1. Sr$_{8}$As$_{5}$Br (I$\bar{4}$, No. 82): ML-r2SCAN+rVV10 E$_{f}$ -1.53 eV per atom
2. Zr$_{4}$ThSbN$_{3}$O$_{7}$ (P$\bar{1}$, No. 2): ML-r2SCAN meta-GGA estimated electronic band gap 1.81 eV
3. Ba$_{2}$CeGeO$_{6}$ (R3, No. 146): ML-r2SCAN+U m$_{h}$* 3.3 m₀
4. Au$_{18}$Pt$_{12}$Pd$_{3}$Mg$_{7}$ (R3m, No. 160), Au_Pt + Pt_Au antisite pair, charge: 0: ML-r2SCAN meta-GGA E$_{f}$ (close antisite pair) -0.17 eV
5. 78.6La$_{2}$O$_{3}$·21.4ZrO$_{2}$ glass: ML-r2SCAN with HSE06's shift (remark: a learned potential made the glass; this method failed a lab check) estimated optical gap E$_{opt}$ from Tauc extrapolation 4.96 eV
6. Pd$_{2}$Ta$_{3}$Se (P4/nmm, No. 129): ML-r2SCAN meta-GGA plasma energy 3.51 eV
7. TlLaAg$_{2}$O$_{4}$ (P$\bar{3}$m1, No. 164), Tl on the Ag site (Tl$_\text{Ag}$): ML-HSE06 hybrid DFT (remark: further charges may be stable) (+/0) donor level above the valence band 1.18 eV
8. FeZnPtGa (P-3m1), (01-12) surface: ML-DFT (PBEsol) work function 4.70 eV
9. amorphous Si47P36Zr12Ti5 oxide: ML-r2SCAN with HSE06's shift (remark: a learned potential made the glass; this method failed a lab check) estimated optical gap E$_{opt}$ from Tauc extrapolation 4.98 eV
10. SiSe2 (P21/c), B on Si's site: ML-DD-RSH-CAM (remark: further charges may be stable) acceptor ionization energy (0/-) 1.21 eV
11. Cs2PtTeSe (Imm2): ML-HSE06 hybrid DFT estimated electronic band gap 1.86 eV
12. RhMgKCl$_{6}$ (P312, No. 149): ML-HSE06 hybrid DFT estimated electronic band gap 3.65 eV
13. amorphous W65La20Al15 oxide: ML-r2SCAN with HSE06's shift (remark: a learned potential made the glass; this method failed a lab check) estimated optical gap E$_{opt}$ from Tauc extrapolation 4.34 eV
14. Pt$_{8}$MoZn$_{4}$Sr(100) (P4/mmm, No. 123): ML-r2SCAN meta-GGA work function 4.09 eV
15. BaCa3S4 (P4/mmm): ML-r2SCAN+rVV10 estimated electronic band gap 2.40 eV
16. InNiSr (Pnma, No. 62): ML-r2SCAN+rVV10 G-modulus 24.4 GPa